crystal  theory  remark  Young's modulus [GPa]
a-Ge5Sb13Te82 (at.%)  ML-r2SCAN+rVV10  a learned potential made the glass  20.2
amorphous Mo38Si32Hf30 oxide  ML-r2SCAN+rVV10  a learned potential made the glass  62
a-W30Nb17B53 (at.%)  ML-r2SCAN  a learned potential made the glass; the modulus is about 15% above a fully relaxed glass's  290
amorphous Sn80In16Si4 oxide  ML-r2SCAN+rVV10  a learned potential made the glass  123